amorphous boron aluminum zinc oxide (B0.61Al0.27Zn0.12O1.44) by ML-DFT (r2SCAN) (remark: a learned potential made the glass) => ε(0) 5.62
SnO2(100)/ZnTe(110) stack by ML-r2SCAN+rVV10 (remark: this method failed a lab check) => work of interfacial separation 0.59 J/m2
Li3GdTe3As4 in No. 2, O on the As site (O_As), defect formation energy minimized over growth conditions by ML-r2SCAN with HSE06 band edges (remark: further charges may be stable) => formation energy with the Fermi level at midgap 2.41 eV
amorphous silicon boron germanium magnesium oxide (Si0.66B0.18Ge0.09Mg0.07O1.84) by ML-r2SCAN+rVV10 (remark: a learned potential made the glass) => mass per unit volume 2.35 g/cm^3
ZnZrF6 (zinc hexafluorozirconate) in No. 166 by ML-hybrid DFT (HSE06) => estimated bandgap 7.98 eV
amorphous Ca20Se66Te14 by ML-DFT (r2SCAN) (remark: a learned potential made the glass) => ε(0) 15.4
stack with a mixed oxide of strontium (75%) and gallium (25%) between amorphous SiO2 and amorphous HfO2 by ML-DFT (r2SCAN) (remark: a learned potential made the glass; this method failed a lab check; the HfO2 is largely crystalline) => threshold voltage shift -0.889 V
amorphous zirconium niobium boron oxide (Zr0.46Nb0.34B0.2O2.07) by ML-r2SCAN+rVV10 (remark: a learned potential made the glass) => energy of formation ΔEf -3.14 eV per atom
ZnIn2SnP4 in Cm by ML-r2SCAN+rVV10 => bulk modulus 72 GPa
WFe2(PO4)2 in I4/mmm by ML-r2SCAN+U => estimated bandgap 2.66 eV
Ba2HgP2 in No. 72 by ML-r2SCAN+rVV10 => electron effective mass 0.53 mₑ
CuAl on CdSe(0001) by ML-DFT (r2SCAN) => interfacial energy 0.61 J/m2